Approximate values from a learned model for materials that may not exist:

crystal & symmetry & theory & bulk resistivity at room temperature [uOhm cm] \\
\hline
Y$_{3}$Sb$_{2}$Te & No. 71 & ML-PBEsol with spin–orbit coupling & 20 \\
BaCaAlGa & C2/m & ML-r²SCAN & 103 \\
Th2AgP & P63/mmc & ML-r²SCAN & 60 \\
Nd7HfZrAl28Ni17 & Pmma & ML-r²SCAN & 37 \\
Nb2NiAl3 & P63/mmc & ML-GGA-PBEsol & 26 \\
La6C2N & C2/m & ML-r²SCAN & 105 \\
NpPb$_{2}$Cs$_{3}$Se$_{6}$ & No. 12 & ML-GGA-PBEsol & 156 \\
Zn$_{4}$CrNi$_{3}$ & No. 139 & ML-r²SCAN & 14 \\
Ba3Ag3Zn & C2/m & ML-r²SCAN & 80 \\
PtFeSc$_{2}$C & No. 123 & ML-r²SCAN & 25 \\
PtIr$_{2}$LaSi & No. 107 & ML-r²SCAN & 23 \\
Ga$_{8}$Rh$_{3}$Y$_{3}$ & No. 71 & ML-r²SCAN & 63 \\